Crystal, Symmetry, Theory, Remark, Result
Ge₀.₇₅Si₀.₂₅/Ge₀.₁₂₅Si₀.₈₇₅ on a (001) InP substrate, -, ML-HSE06+SOC, this method failed a lab check, electron barrier from the first layer into the second -0.4 eV
(1 0 1̄) MgHgP₂O₇ surface, "P1̄, #2", ML-DFT-r2SCAN, -, ionization potential 7.4 eV
a-Be₀.₆Mg₀.₄O₀.₇₃N₀.₁₈/1L-MoSe₂ gate stack, -, ML-r2SCAN with hybrid band edges, a learned potential made the glass; this method failed a lab check, electron barrier 2.9 eV
IrCoPtSi, "F4̄3m, #216", ML-DFT-r2SCAN, -, bulk modulus 256 GPa
β-Lu₁.₂₅Al₀.₇₅O₃/β-Ga₂O₃ on a (2̄01) β-In₀.₂₅Ga₁.₇₅O₃ substrate, -, an ML model of a dielectric-dependent hybrid+SOC, this method failed a lab check, hole barrier from the first layer into the second 0.4 eV
CuHgSe₂, "P2₁/c, #14", ML-DFT-HSE06, -, estimated band gap 0.1 eV
Na₂BiAsSeS₃, "R3, #146", ML-r2SCAN+rVV10, -, estimated band gap 1.6 eV
Cr₃Hf/a-ZrO₂, -, ML-DFT-r2SCAN, a learned potential made the glass, unrelaxed work of separation 3.7 J/m²